Approximate values: calculated results with some random noise added.

For NbRh₃(111) deposited on hexagonal MoTe₂(0001) (remark: this method failed a lab check: a barrier's change between two metals on one substrate), the Schottky barrier height for electrons expected from approximate r2SCAN+rVV10 with HSE06 band edges is 0.35 eV.
In this work, the metastable trap depth Ec − Et (−/2−) for a Si vacancy defect complexed with P replacing Si (VSi–PSi) in zircon-type hafnium orthosilicate (remark: P_Si–v_Si can rearrange into a lower defect) at the approximate hybrid DFT (HSE06) level is about 4.43 eV.
[approximate hybrid DFT (HSE06)] The barrier to migration in the [0 0 1] direction for Sn hopping between interstitial positions in zircon-type ZrSiO₄ (q = 0) is 0.53 eV.
Based on approximate r2SCAN+rVV10 with HSE06 band edges, the valence band offset Ev(MoSTe) − Ev(Mo₀.₅W₀.₅Te₂) for the 2D heterostructure W₀.₅Mo₀.₅Te₂/MoSTe (remark: this method failed a lab check: barrier for holes) is estimated at 0.1 eV.
Result for a Σ27(552) grain boundary in Mo, second form, with C in hole 2 and C for its roomy atom, approximate DFT (r2SCAN) level, energy of segregation per defect: -0.58 eV.
Based on approximate r2SCAN+rVV10 with HSE06 band edges, the conduction band offset Ec(BiOBr) − Ec(MoSi₂N₄) for the 2D heterostructure BiOBr/MoSi₂N₄ is estimated at -1.6 eV.
For Al replacing Hf complexed with Al replacing Hf (AlHf–AlHf) in monoclinic hafnia (P2₁/c, no. 14), we find the approximate PBE0 complex binding energy (Al_Hf⁰ + Al_Hf⁰ -> (Al_Hf-Al_Hf)⁰, positive if bound) to be 2.12 eV.
Checked the approximate r2SCAN with HSE06 band edges Schottky barrier height for electrons for an Os contact on α-Ga₂O₃(11-20) (remark: this method failed its lab check) and got about 0.9 eV.
For the 2D heterostructure W₀.₇₅Mo₀.₂₅S₂/MoSeS (remark: this method failed a lab check: barrier for holes), approximate r2SCAN+rVV10 with HSE06 band edges gives the valence band offset Ev(MoSeS) − Ev(Mo₀.₂₅W₀.₇₅S₂) as about -0.02 eV.
In approximate DFT (r2SCAN), the ΔE_seg (InP bulk → interface) associated with Se incorporated on As or P sites at the In₀.₅Ga₀.₅As/InP(001) heterojunction interface (1.43 × 10¹⁴ atoms per square centimeter) is -0.03 eV.
For the valence band offset Ev(WS₂) − Ev(MgCl₂) of the 2D heterostructure MgCl₂/WS₂ (remark: this method failed a lab check: barrier for holes), approximate r2SCAN+rVV10 with HSE06 band edges yields 3.11 eV.
For reference, the approximate DFT (r2SCAN) trap level Et − Ev (+/0) for Y replacing Hf complexed with N replacing O (YHf–NO) in ordered Hf₀.₅Zr₀.₅O₂ (Pc, no. 7, alloy with ordered site occupancy) (remark: N_O–Y_Hf(+1) is lower with its parts further apart) is 1.0 eV.
When Si on Y's site next to Zr on Y's site in cubic Y2O3 (Ia-3) is treated with approximate DFT (r2SCAN), the metastable trap level Et − Ev (+/0) is about 3.0 eV.
